Machine-learning estimates, not calculations

compound, space group, case, method, remark, transition level above valence band (+1/0) [eV]
monoclinic HfO2, P21/c, "interstitial F next to interstitial vanadium (V, which isn't a vacancy)", surrogate HSE06, shallow levels aren't counted, 3.54